Estimates for ideal, clean interfaces

Pm-3m NdZn(110) on P42/mnm V8N(100) | ML-predicted r2SCAN+rVV10 | ideal work of separation: 3.27 J m-2
Im-3m Li(110) on Fm-3m NbN(100) | ML-predicted r2SCAN+rVV10 | ideal work of separation: 1.7 J m-2
I4/mcm Ta2Ni(211) on Pm-3m LaB6(111) | ML-predicted r2SCAN+rVV10 | ideal work of separation: 3.53 J m-2
hexagonal LaZn5(0001) grown on rutile-type RuO2(101) | ML-predicted r2SCAN+rVV10 | ideal work of separation: 2.73 J m-2
cubic V3Si(100) grown on tetragonal Sr4P2O(001) | ML-predicted r2SCAN+rVV10 (remark: this method failed a lab check: work of separation) | ideal work of separation: 2.16 J m-2
cubic Ta3Al2C(100) grown on rhombohedral AlF3(01-12) | ML-predicted r2SCAN+rVV10 (remark: this method failed a lab check: work of separation) | ideal work of separation: 1.09 J m-2
Pnma GeSe(100) on P63/mmc Zr2N2S(0001) | ML-predicted r2SCAN+rVV10 | ideal work of separation: 0.53 J m-2
face-centered cubic Al(100) grown on tetragonal CoGa3(100) | ML-predicted r2SCAN+rVV10 | ideal work of separation: 2.45 J m-2
Pm-3m MgAg(110) on C2/m Sc2Si2O7(010) | ML-predicted r2SCAN+rVV10 (remark: this method failed a lab check: work of separation) | ideal work of separation: 1.1 J m-2
I41/amd Sn(100) on I41/a CaWO4(101) | ML-predicted r2SCAN+rVV10 (remark: this method failed a lab check: work of separation) | ideal work of separation: 0.42 J m-2
cubic ScPt(111) grown on hexagonal LaGa2(10-11) | ML-predicted r2SCAN+rVV10 | ideal work of separation: 2.44 J m-2
cubic Mo3Si(110) grown on cubic ScPt(110) | ML-predicted r2SCAN+rVV10 | ideal work of separation: 3.25 J m-2
tetragonal Pt3Ge(101) grown on rhombohedral ZnSnF6(01-12) | ML-predicted r2SCAN+rVV10 (remark: this method failed a lab check: work of separation) | ideal work of separation: 0.5 J m-2
tetragonal Ni3P(110) grown on NaCl-type HgPo(110) | ML-predicted r2SCAN+rVV10 | ideal work of separation: 1.74 J m-2
face-centered cubic Ac(100) grown on hexagonal Dy(10-10) | ML-predicted r2SCAN+rVV10 | ideal work of separation: 1.59 J m-2
P63/mmc MoTe2(0001) on Immm LiC(101) | ML-predicted r2SCAN+rVV10 | ideal work of separation: 0.3 J m-2
tetragonal MoO2(001) grown on orthorhombic MoGe2(100) | ML-predicted r2SCAN+rVV10 | ideal work of separation: 1.45 J m-2
P63/mmc Zr3Al3C5(0001) on Pm-3m Pd3Sn(111) | ML-predicted r2SCAN+rVV10 | ideal work of separation: 3.24 J m-2
Pnma NiSi(011) on R-3m MgCN2(01-12) | ML-predicted r2SCAN+rVV10 (remark: this method failed a lab check: work of separation) | ideal work of separation: 0.92 J m-2
hexagonal Dy(10-11) grown on hexagonal MgB2(10-10) | ML-predicted r2SCAN+rVV10 | ideal work of separation: 4.34 J m-2
tetragonal CuAl2(101) grown on cubic KBr(100) | ML-predicted r2SCAN+rVV10 (remark: this method failed a lab check: work of separation) | ideal work of separation: 0.3 J m-2
orthorhombic MgSiN2(010) grown on cubic BeS(110) | ML-predicted r2SCAN+rVV10 | ideal work of separation: 0.93 J m-2
H-phase Ti2AlN(0001) grown on rhombohedral BaTiO3(11-20) | ML-predicted r2SCAN+rVV10 (remark: this method failed a lab check: work of separation) | ideal work of separation: 2.57 J m-2
face-centered cubic Au(100) grown on tetragonal CuAu(110) | ML-predicted r2SCAN+rVV10 | ideal work of separation: 2.68 J m-2
oP10-CrB4(001) grown on cubic ZnTe(110) | ML-predicted r2SCAN+rVV10 (remark: this method failed a lab check: work of separation) | ideal work of separation: 1.18 J m-2
CsCl-type VTc(111) grown on rock-salt NbN(100) | ML-predicted r2SCAN+rVV10 | ideal work of separation: 3.19 J m-2
hexagonal TaB2(0001) grown on B2 PrCd(111) | ML-predicted r2SCAN+rVV10 | ideal work of separation: 3.24 J m-2
cubic YIr2(100) grown on cubic YPt3(110) | ML-predicted r2SCAN+rVV10 | ideal work of separation: 4.1 J m-2
TaN(10-10) (P-6m2) grown on cubic TiW(100) [bcc (100)] | ML-predicted r2SCAN+rVV10 | ideal work of separation: 3.5 J m-2
B2 TbZn(110) grown on cubic NiAl(110) | ML-predicted r2SCAN+rVV10 | ideal work of separation: 2.63 J m-2
Pa-3 PdSb2(100) on Cmce KO(010) | ML-predicted r2SCAN+rVV10 (remark: this method failed a lab check: work of separation) | ideal work of separation: 0.49 J m-2
tetragonal MoSi2(110) grown on cubic ZrN(100) | ML-predicted r2SCAN+rVV10 | ideal work of separation: 2.39 J m-2